Estimates, from a fitted model

Columns: ML-estimated formation enthalpy [eV per atom]; ML-estimated Young modulus [GPa]; ML-estimated room-temperature thermal conductivity [W/(m K)]; ML-estimated shear modulus [GPa]
F6K2Cu is -2.2, 26.3, 1.7, 10
CsAuCl4 (cesium tetrachloroaurate(III)) is -1.1, 13.0, 0.69, 4.9
LuBr3 (lutetium(III) bromide) is -2.1, 24.0, 1.5, 9
K2Zn2Te3 (space group No. 14) is -0.9, 30.2, 1.0, 12
CoCr is 0.03, 277, 43, 110
ScO0.86Se0.14I is -2.6, 55, 2.9, 22
Ce5As2S9Cl3 is -1.9, 62, 1.0, 24
Si1.88Ge0.12N2O is -1.8, 227, 22, 90
LuSiClO3 is -3.3, 148, 4.8, 57
Bi2Se0.69Te2.31 is -0.19, 48.6, 1.1, 19
OBrN is 0.08, 14.1, 2.3, 5.5
Rb3HgF5 is -2.5, 27.0, 1.0, 10
Sr2TeCl2 is -2.5, 45.5, 1.6, 18
V0.3Nb0.7S1.043 is -1.1, 223, 12, 90
Co(SbN2)2 is 0.27, 85, 6.7, 33
MnZn2In is -0.05, 93, 18, 35
Cl3MgNa (space group No. 62) is -2.2, 37.5, 1.5, 15
Sn3BN3 is -0.23, 76, 5.7, 31
Au3In4 is -0.23, 53, 42, 18
CoBi (space group No. 194) is 0.10, 149, 17, 56
Zn(HS)2 is -0.52, 31.9, 3.5, 12
Tb2MgH8 is -0.52, 118, 3.7, 50
Nd2Ba4O7 is -3.2, 102, 1.0, 39
TbBrO is -3.3, 70, 3.1, 29
Rb2CrSi3O10 is -2.7, 70, 2.3, 27
NaMgN is -0.54, 122, 6.6, 51
KS2 (potassium tetrasulfide) is -0.80, 20.4, 1.3, 7.9
BaNaTmF6 is -4.0, 69, 2.0, 28
K5Mo3O12 is -2.2, 31.8, 1.9, 12
La2Rh5Fe5 is -0.34, 118, 13, 42
DyNbO6Si is -3.3, 185, 2.7, 71
Tl3AuSe2 is -0.30, 25.2, 0.44, 10